According to ML-r2SCAN+rVV10, the (012) surface of K2S (space group Pnma) has a surface energy of 0.38 J/m².
According to ML-r2SCAN+rVV10, a (001) slab of S$_8$Se$_8$V$_{11}$ (space group P$\bar{1}$, triclinic) has a surface energy of 0.59 J/m².
According to ML-DFT-r2SCAN, a (100) slab of CaEr$_6$Sc$_5$ (space group Cmmm, orthorhombic) has a surface energy of 0.97 J/m².
According to ML-DFT-r2SCAN, a (201) slab of barium metaniobate (space group Pnma, orthorhombic) has a surface energy of 0.84 J/m².